Si6H8B2O4 in P-1 / ML-r²SCAN+rVV10 shifted to the HSE06 gap / optical absorption edge at 1 μm⁻¹ (direct transitions only) 3.3 eV
cubic cesium sodium yttrium fluoride in Fm-3m / ML-r²SCAN+rVV10 shifted to the HSE06 gap / optical absorption edge at 1 μm⁻¹ (direct transitions only) 9.3 eV
orthorhombic BaYAgSeS2 in Cmcm / ML-r²SCAN+rVV10 shifted to the HSE06 gap / optical absorption edge at 1 μm⁻¹ (direct transitions only) 2.9 eV
triclinic Cs2RbSrBiWO8 in P1 / ML-r²SCAN shifted to the HSE06 gap / optical absorption edge at 1 μm⁻¹ (direct transitions only) 3.7 eV
monoclinic Pd2FeF6 in C2/m / ML-r²SCAN+U shifted to the HSE06 gap / optical absorption edge at 1 μm⁻¹ (direct transitions only) 2.3 eV
orthorhombic C6H6AgNO4 in Cmcm / ML-r²SCAN+rVV10 shifted to the HSE06 gap / optical absorption edge at 1 μm⁻¹ (direct transitions only) 3.7 eV
monoclinic BiGaIn2S6 in C2/c / ML-r²SCAN+rVV10 shifted to the HSE06 gap / optical absorption edge at 1 μm⁻¹ (direct transitions only) 2.7 eV
C26H26Ga2I8O8 in P-1 / ML-r²SCAN+rVV10 shifted to the HSE06 gap / optical absorption edge at 1 μm⁻¹ (direct transitions only) 3.7 eV
orthorhombic SrLaAgTe2Se in Cmcm / ML-r²SCAN+rVV10 shifted to the HSE06 gap / optical absorption edge at 1 μm⁻¹ (direct transitions only) 2.2 eV
triclinic Ti3Be4BNO10 in P-1 / ML-r²SCAN shifted to the HSE06 gap / optical absorption edge at 1 μm⁻¹ (direct transitions only) 3.8 eV
monoclinic Ba2ErTaO6 in P21/c / ML-r²SCAN shifted to the HSE06 gap / optical absorption edge at 1 μm⁻¹ (direct transitions only) 5.4 eV
tetragonal Sc2HfTeO8 in I-42m / ML-r²SCAN shifted to the HSE06 gap / optical absorption edge at 1 μm⁻¹ (direct transitions only) 5.1 eV
rhombohedral CsRb2Au3Sb2 in R-3m / ML-r²SCAN+rVV10 shifted to the HSE06 gap / optical absorption edge at 1 μm⁻¹ (direct transitions only) 1.8 eV
monoclinic Na2Cr2NpS6 in C2/m / ML-r²SCAN shifted to the HSE06 gap / optical absorption edge at 1 μm⁻¹ (direct transitions only) 2.5 eV
monoclinic Hg3NiBr8 in C2/m / ML-r²SCAN+U+rVV10 shifted to the HSE06 gap / optical absorption edge at 1 μm⁻¹ (direct transitions only) 3.3 eV
monoclinic BaY6O4(AsO4)4 in P21/c / ML-r²SCAN shifted to the HSE06 gap / optical absorption edge at 1 μm⁻¹ (direct transitions only) 5.9 eV
rhombohedral Ge3Sb2(PO4)6 in R3 / ML-r²SCAN shifted to the HSE06 gap / optical absorption edge at 1 μm⁻¹ (direct transitions only) 5.0 eV
rhombohedral BaSb2(PO4)4 in R-3 / ML-r²SCAN+rVV10 shifted to the HSE06 gap / optical absorption edge at 1 μm⁻¹ (direct transitions only) 6.0 eV
orthorhombic CuPbPSe2 in Cmc21 / ML-r²SCAN shifted to the HSE06 gap / optical absorption edge at 1 μm⁻¹ (direct transitions only) 1.2 eV
TlAgCeCl6 in Pn-3 / ML-r²SCAN shifted to the HSE06 gap with spin–orbit coupling / optical absorption edge at 1 μm⁻¹ (direct transitions only) 1.6 eV
monoclinic TlCu(SO4)(OH) in P21/m / ML-r²SCAN+rVV10 shifted to the HSE06 gap / optical absorption edge at 1 μm⁻¹ (direct transitions only) 4.1 eV
KCeLiSe3 in P21/m / ML-r²SCAN+rVV10 shifted to the HSE06 gap / optical absorption edge at 1 μm⁻¹ (direct transitions only) 2.1 eV
monoclinic Ag2CdGeSeS3 in Cm / ML-r²SCAN shifted to the HSE06 gap / optical absorption edge at 1 μm⁻¹ (direct transitions only) 1.5 eV
rhombohedral Li4RaBi2 in R-3m / ML-r²SCAN+rVV10 shifted to the HSE06 gap / optical absorption edge at 1 μm⁻¹ (direct transitions only) 1.3 eV